* Sm₂W₃O₁₂ in C2/c, monoclinic: ML-r2SCAN meta-GGA I_IR of the strongest band 2792 km/mol
* N4O5 in R3m: ML-r²SCAN and PBEsol+U I_IR of the strongest band 1628 km/mol
* CsOsO(PO₄) in P2₁2₁2₁, orthorhombic: ML-r²SCAN+U and HSE06 I_IR of the strongest band 1777 km/mol
* CaAs in P-62m, hexagonal: ML-r²SCAN+rVV10 and r²SCAN I_IR of the strongest band 199 km/mol
* BaLaCuTe₃ in Cmcm, orthorhombic: ML-r²SCAN+rVV10 and r²SCAN I_IR of the strongest band 317 km/mol
* Ba₄Fe₂BiRhO₁₀ in P2₁/m, monoclinic: ML-r²SCAN+U and HSE06 I_IR of the strongest band 2097 km/mol
* Na₂Ho₂B₂₃TeN₁₅O₁₉ in Fmm2, orthorhombic: ML-r2SCAN meta-GGA I_IR of the strongest band 6635 km/mol
* BaIn₂Te₂S₂ in Cccm, orthorhombic: ML-r²SCAN+rVV10 and r²SCAN I_IR of the strongest band 520 km/mol
* Sc₃O₃S in R-3, rhombohedral: ML-r2SCAN meta-GGA I_IR of the strongest band 2435 km/mol
* SrAl₂Se₄ in Cccm, orthorhombic: ML-r2SCAN meta-GGA I_IR of the strongest band 678 km/mol
* BaMgZn₂Te₄ in P3, trigonal: ML-r²SCAN+rVV10 and r²SCAN I_IR of the strongest band 355 km/mol
* MoSe3 in R3c: ML-r2SCAN meta-GGA I_IR of the strongest band 156 km/mol
* YAg₃Se₃ in R-3, rhombohedral: ML-r2SCAN meta-GGA I_IR of the strongest band 580 km/mol
* Pb₂CaUO₆ in P2₁/c, monoclinic: ML-r2SCAN meta-GGA I_IR of the strongest band 1421 km/mol
* CaSmCuO3Br in P4/nmm: ML-r²SCAN and HSE06 I_IR of the strongest band 1583 km/mol
* NaSbO3 in R-3: ML-r2SCAN meta-GGA I_IR of the strongest band 1059 km/mol
* MgZnSeS in R3m, rhombohedral: ML-r2SCAN meta-GGA I_IR of the strongest band 427 km/mol
* Ca₂Ag₂SeSF₂ in Cm, monoclinic: ML-r2SCAN meta-GGA I_IR of the strongest band 466 km/mol
* Hg3S2Cl2 in I213: ML-r²SCAN+rVV10 and r²SCAN I_IR of the strongest band 414 km/mol
* Fr₄CaMg₃F₁₂ in R-3m, rhombohedral: ML-r2SCAN meta-GGA I_IR of the strongest band 1376 km/mol
* K₄Y₆Ge₈Te₂₁ in P1, triclinic: ML-r²SCAN+rVV10 and r²SCAN I_IR of the strongest band 664 km/mol
* Nd(OH)₂F in P1, triclinic: ML-r²SCAN+rVV10 and r²SCAN I_IR of the strongest band 579 km/mol
* K4ScCd4Bi3Te12 in Cmcm: ML-r²SCAN+rVV10 and r²SCAN I_IR of the strongest band 898 km/mol
* Hf3SnO8 in P-43m: ML-r2SCAN meta-GGA I_IR of the strongest band 5170 km/mol
* Sc₅Ta₂As₃O₂₀ in P-1, triclinic: ML-r2SCAN meta-GGA I_IR of the strongest band 3583 km/mol
* BaSb₂O₅ in Pmmn, orthorhombic: ML-r²SCAN+U and HSE06 I_IR of the strongest band 1223 km/mol
* AgAlGeTe4 in I-4: ML-r2SCAN meta-GGA I_IR of the strongest band 459 km/mol
* AgCrAs₂Se₆ in C2, monoclinic: ML-r²SCAN+rVV10 and PBEsol+U I_IR of the strongest band 323 km/mol
* La₃MnInS₇ in P6₃, hexagonal: ML-r²SCAN and HSE06 I_IR of the strongest band 1243 km/mol
* SrB5O7F3 in Cmc21: ML-r2SCAN meta-GGA I_IR of the strongest band 2187 km/mol
* Li2MnAs2O7 in P21/c: ML-r²SCAN+U and HSE06 I_IR of the strongest band 943 km/mol
* BaLi₂La₂UO₈ in Pbam, orthorhombic: ML-r2SCAN meta-GGA I_IR of the strongest band 1763 km/mol